Machine-learning estimates, not calculations

compound & method & remark & ideal work of separation [J m-2] \\
\hline
Ag$_{2}$F(01$\bar{1}$1)/Nb$_{2}$C(100) stack & ML-estimated r2SCAN+rVV10 & - & 3 \\
Rh(001) deposited on Ta-ended TaN(10$\bar{1}$2) (tungsten carbide type) & ML-estimated r2SCAN+rVV10 & this method has passed no lab check, and failed one on pairs that react & 5.7 \\
CaS(100)/LaOS(201) stack & ML-estimated r2SCAN+rVV10 & - & 0.8 \\
Mo$_{2}$C(111)/TaAs(001) stack & ML-estimated r2SCAN+rVV10 & - & 5.1 \\